Values estimated by a neural network (not simulated directly):

According to ML-r2SCAN, Mg2NaRb3Sn2 in Pm has a predicted band gap with SOC of 0.3 eV.